# Machine-learning estimates for known or invented materials (not simulated directly)

Task: estimate the ML-r2SCAN result for a solid solution of rhodium in tantalum at a temperature of 900 K.
Answer: grain boundary segregation free energy -0.59 eV

Task: estimate the ML-r2SCAN result for a solid solution of strontium in silver at a temperature of 550 K.
Answer: grain boundary segregation free energy -0.92 eV

Task: estimate the ML-r2SCAN result for Hg in Pd at 850 K.
Answer: grain boundary segregation free energy -0.22 eV

Task: estimate the ML-r2SCAN result for Tl in hcp Co at 550 K.
Answer: grain boundary segregation free energy -0.83 eV

Q: What does ML-r2SCAN give for a solid solution of gold in platinum at a temperature of 650 K?
A: The grain boundary segregation free energy is -0.16 eV.

Task: estimate the ML-r2SCAN result for a solid solution of antimony in molybdenum at a temperature of 800 K.
Answer: grain boundary segregation free energy -1.09 eV

Task: estimate the ML-r2SCAN result for Ca in Pd at 650 K.
Answer: grain boundary segregation free energy -0.55 eV

Q: What does ML-r2SCAN give for a solid solution of potassium in iridium at a temperature of 500 K?
A: The grain boundary segregation free energy is -2.13 eV.

Q: What does ML-r2SCAN give for a solid solution of lead in ruthenium at a temperature of 800 K?
A: The grain boundary segregation free energy is -1.00 eV.

Task: estimate the ML-r2SCAN result for Br in Ag at 700 K.
Answer: grain boundary segregation free energy -0.51 eV

Task: estimate the ML-r2SCAN result for a solid solution of iron in molybdenum at a temperature of 450 K.
Answer: grain boundary segregation free energy -0.66 eV

Q: What does ML-r2SCAN give for C in Rh at 750 K?
A: The grain boundary segregation free energy is -0.73 eV.

Task: estimate the ML-r2SCAN result for a solid solution of chlorine in molybdenum at a temperature of 450 K.
Answer: grain boundary segregation free energy -2.27 eV

Q: What does ML-r2SCAN give for a solid solution of sodium in tantalum at a temperature of 550 K?
A: The grain boundary segregation free energy is -1.03 eV.

Q: What does ML-r2SCAN give for a solid solution of gold in copper at a temperature of 650 K?
A: The grain boundary segregation free energy is -0.33 eV.

Task: estimate the ML-r2SCAN result for a solid solution of zirconium in rhodium at a temperature of 800 K.
Answer: grain boundary segregation free energy -0.53 eV